Dy3Au3Bi4 in I-43d, at 300 K
functional: ML-r²SCAN
lattice thermal conductivity without isotope scattering: 1.10 W m⁻¹ K⁻¹

CdCu2Sn2Se4S2 in P-1
functional: ML-r²SCAN
mean κ_lat at 300 K with no phonon–isotope scattering (r2SCAN phonon BTE): 2.25 W m⁻¹ K⁻¹

LiS2O7 in P-1, at 300 K
functional: ML-r²SCAN
lattice thermal conductivity without isotope scattering: 1.09 W m⁻¹ K⁻¹

ordered Ba0.5Ca0.5Te0.5Se0.5 in R3m, at 300 K
functional: ML-r²SCAN+rVV10
lattice thermal conductivity without isotope scattering: 3.9 W m⁻¹ K⁻¹

Cs2MgGeO4 in I-4
functional: ML-r²SCAN+rVV10
mean κ_lat at 300 K with no phonon–isotope scattering (r2SCAN phonon BTE): 1.81 W m⁻¹ K⁻¹

CsTlGe2Te3 in P213
functional: ML-r²SCAN+rVV10
mean κ_lat at 300 K with no phonon–isotope scattering (r2SCAN phonon BTE): 0.240 W m⁻¹ K⁻¹

BaSrGe in P4/nmm, temperature: 300
functional: ML-r²SCAN
mean κ_lat at 300 K with no phonon–isotope scattering (r2SCAN phonon BTE): 1.04 W m⁻¹ K⁻¹

Na2MgHfS4 in C2/m, temperature: 300
functional: ML-r²SCAN+rVV10
mean κ_lat at 300 K with no phonon–isotope scattering (r2SCAN phonon BTE): 2.81 W m⁻¹ K⁻¹

AgPtAlO4 in P-1, at 300 K
functional: ML-r²SCAN
lattice thermal conductivity without isotope scattering: 12.5 W m⁻¹ K⁻¹

Si3P4 in P31c
functional: ML-r²SCAN
mean κ_lat at 300 K with no phonon–isotope scattering (r2SCAN phonon BTE): 40 W m⁻¹ K⁻¹

Na2HfWO6 in R3
functional: ML-r²SCAN
mean κ_lat at 300 K with no phonon–isotope scattering (r2SCAN phonon BTE): 3.7 W m⁻¹ K⁻¹

Bi2S3 in P21/c
functional: ML-r²SCAN
mean κ_lat at 300 K with no phonon–isotope scattering (r2SCAN phonon BTE): 1.14 W m⁻¹ K⁻¹

KAu3GeS4 in Pbca, at 300 K
functional: ML-r²SCAN
lattice thermal conductivity without isotope scattering: 0.56 W m⁻¹ K⁻¹

Rb4CdGa12Sb6P4 in P-1, temperature: 300
functional: ML-r²SCAN
mean κ_lat at 300 K with no phonon–isotope scattering (r2SCAN phonon BTE): 2.01 W m⁻¹ K⁻¹

GeH4CO4 in C2, at 300 K
functional: ML-r²SCAN
lattice thermal conductivity without isotope scattering: 1.93 W m⁻¹ K⁻¹

AgScHfO4 in P4mm, at 300 K
functional: ML-r²SCAN
lattice thermal conductivity without isotope scattering: 4.0 W m⁻¹ K⁻¹